Output of a DFT surrogate

triclinic ScSiTeSe2 in P-1, #2, (010) slab by ML-RPBE => ΔE_H (RPBE) 0.90 eV
tetragonal BaHf10In26O5 in I4/mmm, #139, (001) slab by an ML model of the study of adsorption in HSE06+D4 (starting from r2SCAN's structures) => energy of adsorption of OH from the D4-corrected HSE06 hybrid functional -0.35 eV
orthorhombic Ru3Ni13 in Amm2, #38, (111) slab by ML-RPBE => ΔE_H (RPBE) -0.52 eV
Fe2VS3 in P21/m, (10-1) surface by ML-DFT (r2SCAN) => H2O adsorption energy (r2SCAN) -0.29 eV